Estimates from a network trained on simulations for materials that may not exist:

[ML-r²SCAN+rVV10] rhenium(0001)/rhenium trioxide (110) (rhenium trioxide structure) interface (remark: this method failed a lab check): work of interfacial separation per unit area = 1.76 J m-2